crystal & symmetry & functional & formation enthalpy [eV/atom] \\
\hline
MgPd$_{4}$Li$_{3}$ & P4/mmm, No. 123 & ML-r²SCAN & -0.50 \\
Nb$_{3}$VAg$_{2}$Ge$_{6}$Te$_{16}$ & P-6m2, No. 187 & ML-r2SCAN+rVV10 & -0.22 \\
CaAu$_{2}$In & R-3, No. 148 & ML-r²SCAN & -0.65 \\
Ca$_{11}$Zn$_{6}$In$_{7}$Ge & P4/mmm, No. 123 & ML-r²SCAN & -0.43 \\